Machine-learned estimates follow: all values approximate what the named method would give, and none is a calculation or measurement. Some random noise has been added.

For the separation energy per unit area (after relaxation, impurity kept on the side that minimizes the energy) of the interface between NiAl(110) and Ta2C(01-12) containing 0.33 ML of Cr (remark: not checked against measurements), surrogate r²SCAN yields 3.3 J m-2.
Question: For the Cr(110)/SrF2(111) interface after the addition of 13.9 atoms/nm² of F (remark: this method failed a lab check: a work of adhesion's change between two substrates), what is the relaxed interfacial work of separation in surrogate r²SCAN+rVV10? Answer: 0.5 J m-2.
The short answer is that the surrogate HSE E_bind for neutral defects (positive means attraction) for Pt on Ge's site next to interstitial S in rutile GeO2 (P42/mnm) is 1.2 eV.
Here the relaxed work of separation for the Pb(111)-on-B-terminated TaB2(0001) interface carrying Cl at 1 monolayer coverage (remark: not checked against measurements) is given by surrogate r²SCAN as 0.01 J m-2.
In this work, the capture energy (drop in energy on adding one neutral interstitial to the neutral cluster) for a dopant-vacancy complex of composition Se4V in Si after capturing interstitial Mo at the surrogate HSE level is about 0.4 eV.
Based on surrogate r²SCAN, the minimum segregation energy (interface minus semiconductor interior, at the most favourable site) for RhSi on Si(001) with the Se_Si substitutional defect at the interface (remark: an idealized interface) is estimated at -1.5 eV.
In this work, the solute segregation energy (energy with the dopant at its preferred interface site less that with it in the semiconductor) for an interstitial Al atom at the interface of WNi4 on Si(111) (remark: an idealized interface) at the surrogate r²SCAN level is -4.0 eV.
